## ScPd4Ga8 [I4/mmm]
ML-r²SCAN results
DOS at the Fermi level: 0.303 per eV per atom

## inverse spinel cobalt gallate [Imma], temperature: 300 K
ML-r2SCAN+U results
mode-heat-capacity-weighted average anharmonic linewidth as a percentage of frequency: 1.21

## SrZn3(CO3)4 [R32]
ML-r2SCAN shifted to the HSE06 gap results
n (E ∥ c, λ = 589 nm): 1.59

## K2ZnTeO [Ibam]
ML-r2SCAN+rVV10 results
E(VB) − E(VB−1): 0.063 eV